| crystal | symmetry | method | direct-transition absorption onset at α = 10 × 10⁴ cm⁻¹ [eV] |
|---|---|---|---|
| Mg2VO2(BiO3) | Pbam | ML-r2SCAN+U shifted to the HSE06 gap | 3.88 |
| NaLiPuTe3 | Cmcm | ML-r2SCAN+rVV10 shifted to the HSE06 gap | 1.18 |